Machine-learning estimates, not calculations

{"formula": "cubic Ag2O(100)/cubic Si(111)", "xc": "estimated r2SCAN+rVV10", "work of separation [J/m²]": 3.7}
{"formula": "P63/mmc PtSb(10-11) on I4/mmm NbGa3(001)", "xc": "estimated r2SCAN+rVV10", "work of separation [J/m²]": 2.4}